These calculated values have been blurred a little, so none is exact

polar orthorhombic HfO2, carbon hopping between interstitial positions, doubly negative
functional: approximate HSE06 hybrid DFT
migration barrier E_m in the [0 0 1] direction: 0.99 eV

4H-SiC, vacancy-germanium pair (V_{C}–Ge_{Si})
functional: approximate HSE06 hybrid DFT
E_b (neutral pair from neutral constituents, > 0 is attractive): 0.42 eV